ML-r²SCAN+rVV10 with HSE06 band edges predicts that the C_As defect in Ca5Sn2As6 [Pbam] (remark: further charges may be stable) has a transition level above valence band (0/-1) of 0.00 eV.

ML-r²SCAN with HSE06 band edges gives Mg on Sc's site in Ba2Sc2(B2O5)(BO3)2 [C2/c] (remark: further charges may be stable) a transition level above valence band (0/-1) of 1.34 eV.